Predictions of a model fitted to DFT (not calculations):

Pd18Ni2CuCd5Zn10 [P1] by ML-r²SCAN → G 43.9 GPa
Mn2NbZn5NiRu2 [P2/m] by ML-r²SCAN → G 62 GPa